Estimates, from a fitted model

Columns: ML-estimated bulk modulus [GPa]; ML-estimated volume per atom [Å^3]
HgGa$_{2}$Te$_{4}$ is 32.2, 31
I4/mmm LaPbO$_{2}$Br is 52, 21
Cu2H3Mo2NaO10 is 53, 11.7
Au$_{2}$O is 79, 17.9
P6$_{3}$/mmc LaCr$_{2}$S is 87, 18.7
MnGeSe3 is 37.6, 24
V$_{2}$MgSb$_{4}$O$_{14}$ is 141, 11.6
PdCl is 35.2, 20
Cd$_{4}$P$_{3}$ is 63, 23
Pnma LaZn0.58Al0.42O3 is 161, 11.9
Fd$\bar{3}$m CoBe$_{22}$ is 134, 8.2
Zr3TaFe8 is 168, 14.4
Ni$_{0.481}$Zn$_{1.5084}$Mn$_{1.0056}$O$_{4}$ is 186, 10.2
SrFeSi$_{2}$O$_{6}$ is 108, 12.0
Ba$_{10}$P$_{6}$H$_{2}$O$_{26}$ is 69, 15.5
Cd$_{3}$V is 77, 19.0
OsPr is 104, 23
Ta$_{0.6}$W$_{0.4}$B is 327, 10.8
Pd$_{3}$Cd$_{2}$K$_{6}$Br$_{22}$ is 16.0, 31
Nb$_{2}$CSe is 188, 14.5
Na2Ni2IF9 is 41.2, 13.4
Bi$_{2}$Mn$_{2}$Y is 46.0, 26
Ti$_{0.86}$Al$_{0.1}$Nb$_{0.036}$W$_{0.004}$ is 106, 17.3
InGaO2 is 111, 13.9
Tm$_{6}$Nd$_{23}$ is 35.6, 33
CaRu$_{4}$Sb$_{12}$ is 100, 23
BMoNiN$_{3}$ is 219, 9.1
CrCaGe$_{3}$ is 73, 18.8
Ti$_{0.99}$Zr$_{0.01}$B$_{1.97}$ is 251, 8.6
Ti3GaC is 151, 14.2
P6422 VGe2 is 136, 14.9
Pt$_{6}$Nb$_{12}$Ta$_{8}$Ba$_{2}$O$_{15}$ is 223, 14.2